formula & symmetry & case & functional & remark & result \\
\hline
Y2CuAu3Ga4 & P-4m2 & - & ML-r²SCAN & - & estimated band gap 0.00 eV \\
Y6BTe3S2 & C2/m & neutral B vacancy, B-rich & ML-r2SCAN+rVV10 & - & E_f 2.05 eV \\
ordered ZnIn4.5Ga0.5Pd6 & P-4m2, #115 & (100) surface plane & ML-RPBE & - & energy of hydrogen adsorption with the revised Perdew–Burke–Ernzerhof (RPBE) functional 0.00 eV \\
ordered Cd0.5Hg0.5S2 & P2_1/c, #14 & - & ML-HSEsol & without LO-TO splitting & highest optical phonon frequency at Γ 519 cm-1 \\
Pnma Pd3B(001) on P63mc CdS(11-20), fit 2 & - & - & ML-r2SCAN+rVV10 & this method failed a lab check & ideal work of separation 1.35 J/m2 \\
Y3ScO6 & Ia-3 & N on O's site & an ML model of the study of a defect (r2SCAN, against HSE06's band edges) & further charges may be stable & defect formation energy for a midgap Fermi level, minimized over the allowed atomic chemical potentials 1.90 eV \\
Zr8Co2IrSn & C222, #21 & (010) surface plane & ML-r²SCAN & - & vacuum work function 3.87 eV \\
In0.6875Ga0.3125As0.5625P0.4375/Hg0.3125Cd0.1875Mg0.5Se heterojunction, pseudomorphic on InP(001) & - & - & ML-HSE06 + SOC & this method failed a lab check & valence-band offset (first layer minus the second layer) 0.70 eV \\
non-crystalline Ge48P52 (at.%) & - & - & ML-r2SCAN+rVV10 & a learned potential made the glass & energy of formation from the elements 0.05 eV per atom \\
Cc Cu2GeS3(010) on Pm-3m BaSnO3(100) & - & - & ML-r2SCAN+rVV10 with HSE06 band edges & - & valence-band offset (film minus the substrate) 2.08 eV \\
cubic LaNi2 (111)/SiC (110) (F-43m) Schottky contact & - & - & ML-r2SCAN+rVV10 with HSE06 band edges & this method failed a lab check & n-SBH 0.71 eV \\
Na0.5Ag0.5TaO3/LaAl0.5Y0.5O3 heterojunction, pseudomorphic on PrScO3(001) & - & - & an ML model of a dielectric-dependent hybrid + SOC & this method failed a lab check & valence-band offset (first layer minus the second layer) 0.51 eV \\
Fr2Rb4Ti3Te6Se3 & P-1, #2 & - & ML-r2SCAN+rVV10 & - & estimated band gap 1.43 eV \\
amorphous As33Ge6Te61 & - & - & ML-HSE & a learned potential made the glass & estimated bandgap energy with band tails omitted 1.34 eV \\
RhPb2 on InAlP2(001) & - & - & ML-r2SCAN with HSE06 band edges & this method failed a lab check & n-SBH 1.27 eV \\
RbScHBP2O9 & P-1, #2 & - & ML-DD-RSH-CAM & - & estimated band gap 10.23 eV \\